Sr3SiO [Pnma], at 300 K | ML-r2SCAN | k_L (no isotope scattering): 2.41 W/(m K)
monoclinic PbTa4O11 [#13] | ML-r2SCAN | isotopically pure average lattice thermal conductivity at 300 K (r2SCAN, BTE): 2.58 W/(m K)
tetragonal K2SeCl4 [#139], temperature: 300 | ML-r2SCAN+rVV10 | isotopically pure average lattice thermal conductivity at 300 K (r2SCAN, BTE): 0.85 W/(m K)
K6ZnS4 [P-1], at 300 K | ML-r2SCAN+rVV10 | k_L (no isotope scattering): 0.93 W/(m K)